Surrogate-model predictions

We ran surrogate r2SCAN+rVV10 on an Ir (111) [Fm3̄m]/Mo₅Si₃ (101) [I4/mcm] junction and found that its work of separation (WoS) is 5.2 J m-2. We ran surrogate r2SCAN+rVV10 on a SiC (110) [F4̄3m]/ScN (100) [Fm3̄m] junction and found that its work of separation (WoS) is 1.4 J m-2. We ran surrogate r2SCAN+rVV10 on a PbF₂ (111) [Fm3̄m]/Ba₂ZrS₄ (001) [I4/mmm] junction and found that its work of separation (WoS) is 0.6 J m-2. We ran surrogate r2SCAN+rVV10 on a BiInO₃ (110) [Pna2₁]/MgO (100) [Fm3̄m] junction and found that its work of separation (WoS) is 0.6 J m-2. When a NbGa₃ (101) [I4/mmm]/KPrO₂ (101̄4) [R3̄m] junction is calculated with surrogate r2SCAN+rVV10 (remark: this method failed a lab check: work of separation), the work of separation (WoS) is 0.9 J m-2. We ran surrogate r2SCAN+rVV10 on an In (110) [I4/mmm]/C (0001) [P6₃/mmc] junction and found that its work of separation (WoS) is 0.3 J m-2. We ran surrogate r2SCAN+rVV10 on R-3m NiCl2(0001) on I41/amd BaCu2O2(001) and found that its work of separation (WoS) is 0.4 J m-2. We ran surrogate r2SCAN+rVV10 on a TiAl (101) [P4/mmm]/Cu₂ZnGeSe₄ (103) [I4̄2m] junction (remark: this method failed a lab check: work of separation) and found that its work of separation (WoS) is 2.2 J m-2. When P6/mmm TaB2(0001) on R-3m RbHoSe2(0001) is calculated with surrogate r2SCAN+rVV10 (remark: this method failed a lab check: work of separation), the work of separation (WoS) is 0.5 J m-2. We ran surrogate r2SCAN+rVV10 on a Cr (100) [Im3̄m]/As₂Se₃ (010) [P2₁/c] junction (remark: this method failed a lab check: work of separation) and found that its work of separation (WoS) is 2.6 J m-2. When a PrB₆ (111) [Pm3̄m]/PtS (110) [P4₂/mmc] junction is calculated with surrogate r2SCAN+rVV10 (remark: this method failed a lab check: work of separation), the work of separation (WoS) is 1.7 J m-2. When a PdHg (111) [P4/mmm]/TaNi₂ (001) [I4/mmm] junction is calculated with surrogate r2SCAN+rVV10, the work of separation (WoS) is 3.5 J m-2. We ran surrogate r2SCAN+rVV10 on a TiW (111) [Fd3̄m] [bcc (111)]/YSF (0001) [P6₃/mmc] junction (remark: this method failed a lab check: work of separation) and found that its work of separation (WoS) is 1.6 J m-2. We ran surrogate r2SCAN+rVV10 on a ScSi (010) [Cmcm]/Pd (111) [Fm3̄m] junction and found that its work of separation (WoS) is 3.9 J m-2. We ran surrogate r2SCAN+rVV10 on a Cu₂ZnGeS₄ (001) [I4̄2m]/PtP₂ (100) [Pa3̄] junction and found that its work of separation (WoS) is 0.9 J m-2. When a LaSn₃ (100) [Pm3̄m]/Mo₃Si (110) [Pm3̄n] junction is calculated with surrogate r2SCAN+rVV10, the work of separation (WoS) is 3.4 J m-2. We ran surrogate r2SCAN+rVV10 on Fm-3m Al(111) on P6222 TaGe2(10-11) and found that its work of separation (WoS) is 2.2 J m-2. We ran surrogate r2SCAN+rVV10 on a ScAl₃ (111) [Pm3̄m]/Sn (101) [I4₁/amd] junction and found that its work of separation (WoS) is 1.7 J m-2. We ran surrogate r2SCAN+rVV10 on Pm-3m VIr3(111) on P63/mmc Os(10-11) and found that its work of separation (WoS) is 5.9 J m-2. We ran surrogate r2SCAN+rVV10 on a Pt₂Ge (101̄0) [P6̄2m]/Ru (0001) [P6₃/mmc] junction and found that its work of separation (WoS) is 3.9 J m-2. When a PtAl (110) [P2₁3]/Sc₂O₃ (110) [Ia3̄] junction is calculated with surrogate r2SCAN+rVV10 (remark: this method failed a lab check: work of separation), the work of separation (WoS) is 2.1 J m-2. We ran surrogate r2SCAN+rVV10 on Pm-3n Nb3Au(111) on I4/mcm RbN3(100) (remark: this method failed a lab check: work of separation) and found that its work of separation (WoS) is 1.2 J m-2. We ran surrogate r2SCAN+rVV10 on a ZrPtGe (101) [Pnma]/CoPt (100) [P4/mmm] junction and found that its work of separation (WoS) is 4.3 J m-2. When a Lu₂Sn₂O₇ (110) [Fd3̄m]/InP (110) [F4̄3m] junction is calculated with surrogate r2SCAN+rVV10, the work of separation (WoS) is 0.9 J m-2. When a PtSe₂ (0001) [P3̄m1]/GaN (111)A [F4̄3m] junction is calculated with surrogate r2SCAN+rVV10 (remark: this method failed a lab check: work of separation), the work of separation (WoS) is 1.3 J m-2. We ran surrogate r2SCAN+rVV10 on P41212 Ti5Si4(001) on Fm-3m Rh(110) and found that its work of separation (WoS) is 5.3 J m-2. When an YAg (100) [Pm3̄m]/In (110) [I4/mmm] junction is calculated with surrogate r2SCAN+rVV10, the work of separation (WoS) is 2.2 J m-2. We ran surrogate r2SCAN+rVV10 on a MoTe₂ (001) [P2₁/m]/BaAu₂O₄ (112) [I4₁/a] junction (remark: this method failed a lab check: work of separation) and found that its work of separation (WoS) is 1.1 J m-2. When a Ba₃SnO (100) [Pm3̄m]/HfTe₃ (001) [P2₁/m] junction is calculated with surrogate r2SCAN+rVV10, the work of separation (WoS) is 1.5 J m-2. When an AlGaN₂ (010) [Pmc2₁] [wurtzite (10-10)]/K₂PtS₂ (011) [Immm] junction is calculated with surrogate r2SCAN+rVV10, the work of separation (WoS) is 0.6 J m-2. When a Bi₂GeTe₄ (0001) [R3̄m]/Ca₄P₂O (101) [I4/mmm] junction is calculated with surrogate r2SCAN+rVV10, the work of separation (WoS) is 0.6 J m-2. When a SrMg (110) [Pm3̄m]/YGe₃ (010) [Cmcm] junction is calculated with surrogate r2SCAN+rVV10, the work of separation (WoS) is 2.2 J m-2.